crystal  theory  remark  E_v(first layer) - E_v(second layer) [eV]
Al0.5Ga0.5P/MgS0.4375Te0.5625 on AlAs(110)  ML-HSE06 + SOC  this method failed a lab check  0.11
junction between InxGa1−xSb (x = 0.3125) and InxGa1−xAs (x = 0.4375), (110) orientation, at the in-plane lattice constant of InP  ML-HSE06 + SOC  this method failed a lab check  1.01
junction between InxGa1−xAs (x = 0.125) and AlxGa1−xAs (x = 0.25), (001) orientation, at the in-plane lattice constant of GaP  ML-HSE06 + SOC  this method failed a lab check  0.22
ZnS0.0625Se0.8125Te0.125/GaAs0.1875P0.8125 on AlAs0.1875P0.8125(001)  ML-HSE06 + SOC  this method failed a lab check  -0.17